A fitted model's guesses for materials that may not exist (not calculations):

ML-r2SCAN predicts that Sr3Al3N5 (space group P-1) has a ΔE$_{f}$ of -1.28 eV per atom.
ML-r2SCAN predicts that intermetallic TaZnGa$_{2}$Fe$_{2}$ (space group No. 216) has a ΔE$_{f}$ of 0.02 eV per atom.
ML-r2SCAN+rVV10 predicts that VSbP (space group No. 31) has a ΔE$_{f}$ of -0.41 eV per atom.
ML-r2SCAN gives intermetallic BaInGa$_{3}$ (space group No. 107) a ΔE$_{f}$ of -0.48 eV per atom.